Estimated by a model fitted to DFT

surrogate r2SCAN+rVV10 gives HfSi2 (010) (Cmcm) grown on TmN (100) (Fm-3m) (remark: this method failed a lab check: work of separation) an ideal work of separation of 2.32 J/m^2. surrogate r2SCAN+rVV10 gives AgMg (110) in contact with Li2SiO3 (100) (remark: this method failed a lab check: a work of adhesion's change between two substrates) an ideal work of separation of 0.45 J/m^2. surrogate r2SCAN+rVV10 gives Ru2Si (100) (Pnma) grown on SiGe (110) (F-43m) (remark: this method failed a lab check: work of separation) an ideal work of separation of 4.16 J/m^2. surrogate r2SCAN+rVV10 gives NbRu (101) (P4/mmm) grown on MgAg (100) (Pm-3m) an ideal work of separation of 2.66 J/m^2. surrogate r2SCAN+rVV10 predicts that F-43m BP(110) on F-43m ThNiSn(110) has an ideal work of separation of 2.34 J/m^2. surrogate r2SCAN+rVV10 predicts that Li2O (111) (Fm-3m) grown on LaAlO3 (0001) (R-3c) has an ideal work of separation of 0.89 J/m^2. surrogate r2SCAN+rVV10 gives InBi (001) (P4/nmm) grown on Nb (100) (Im-3m) an ideal work of separation of 2.6 J/m^2. surrogate r2SCAN+rVV10 gives K3As (0001) (P6_3/mmc) grown on Li2PdO2 (011) (Immm) an ideal work of separation of 0.68 J/m^2. surrogate r2SCAN+rVV10 predicts that PbSe (110) (Fm-3m) grown on SrBi2O4 (100) (C2/m) has an ideal work of separation of 0.39 J/m^2. surrogate r2SCAN+rVV10 gives NiSb (10-10) (P6_3/mmc) grown on BaO (100) (Fm-3m) (remark: this method failed a lab check: work of separation) an ideal work of separation of 0.77 J/m^2. surrogate r2SCAN+rVV10 predicts that Li2PdO2 (001) (Immm) grown on SiSe2 (110) (Ibam) has an ideal work of separation of 0.26 J/m^2. surrogate r2SCAN+rVV10 gives P4/nmm PaAs2(001) on C2/m Sr2Ru3O10(10-1) an ideal work of separation of 3.52 J/m^2. surrogate r2SCAN+rVV10 gives SrNbO3 (010) (Pnma) grown on Cu3TaSe4 (100) (P-43m) (remark: this method failed a lab check: work of separation) an ideal work of separation of 1.51 J/m^2. surrogate r2SCAN+rVV10 predicts that Ta2B (101) (I4/mcm) grown on WC (10-10) (P-6m2) has an ideal work of separation of 4.89 J/m^2. surrogate r2SCAN+rVV10 predicts that Dy2O2Te (101) (I4/mmm) grown on Bi2O2Te (101) (I4/mmm) has an ideal work of separation of 1.39 J/m^2. surrogate r2SCAN+rVV10 gives Ta2Se (001) (P4/nmm) grown on BaS3 (100) (P-42_1m) (remark: this method failed a lab check: work of separation) an ideal work of separation of 0.37 J/m^2. surrogate r2SCAN+rVV10 gives Ta2C (01-11) (P-3m1) grown on LaRh (010) (Cmcm) an ideal work of separation of 2.54 J/m^2. surrogate r2SCAN+rVV10 predicts that WN (0001) (P-6m2) grown on Cu (110) (Fm-3m) has an ideal work of separation of 4.46 J/m^2. surrogate r2SCAN+rVV10 predicts that BaMoO3 (100) (Pm-3m) grown on TaIr3 (100) (Pm-3m) has an ideal work of separation of 3.79 J/m^2. surrogate r2SCAN+rVV10 predicts that BaMg2P2 (10-11) (P-3m1) grown on Sc4C3 (110) (I-43d) has an ideal work of separation of 1.44 J/m^2. surrogate r2SCAN+rVV10 predicts that Ba (110) in contact with Ta2Si (101) (remark: this method has passed no lab check, and failed one on pairs that react) has an ideal work of separation of 1.73 J/m^2. surrogate r2SCAN+rVV10 predicts that Pt (001) in contact with VSi2 (0001) (remark: this method has passed no lab check, and failed one on pairs that react) has an ideal work of separation of 5.04 J/m^2. surrogate r2SCAN+rVV10 gives Mo2C (101) (Pbcn) grown on Ni (100) (Fm-3m) an ideal work of separation of 4.26 J/m^2. surrogate r2SCAN+rVV10 predicts that Pb (111) (Fm-3m) grown on RbTmS2 (0001) (R-3m) (remark: this method failed a lab check: work of separation) has an ideal work of separation of 0.21 J/m^2. surrogate r2SCAN+rVV10 predicts that Th (100) (Fm-3m) grown on HfSi2 (001) (Cmcm) has an ideal work of separation of 2.75 J/m^2. surrogate r2SCAN+rVV10 gives HoTl (100) (Pm-3m) grown on SrS (100) (Fm-3m) (remark: this method failed a lab check: work of separation) an ideal work of separation of 1.07 J/m^2. surrogate r2SCAN+rVV10 gives I4/mcm Ta2B(101) on Fm-3m Mg2Ge(110) (remark: this method failed a lab check: work of separation) an ideal work of separation of 2.63 J/m^2. surrogate r2SCAN+rVV10 predicts that Al(111) on HfSi(210) (FeB structure) (remark: this method has passed no lab check, and failed one on pairs that react) has an ideal work of separation of 2.3 J/m^2. surrogate r2SCAN+rVV10 predicts that YGa2 (10-11) (P6/mmm) grown on LaZn5 (10-10) (P6/mmm) has an ideal work of separation of 2.33 J/m^2. surrogate r2SCAN+rVV10 gives I4/mcm CoSn2(100) on R-3m Bi(0001) an ideal work of separation of 0.67 J/m^2. surrogate r2SCAN+rVV10 predicts that Gd2BiO2 (101) (I4/mmm) grown on NdNbO4 (010) (C2/c) (remark: this method failed a lab check: work of separation) has an ideal work of separation of 1.3 J/m^2. surrogate r2SCAN+rVV10 predicts that TbAs (100) (Fm-3m) grown on HfO2 (101) (P4_2/nmc) (remark: this method failed a lab check: work of separation) has an ideal work of separation of 0.8 J/m^2.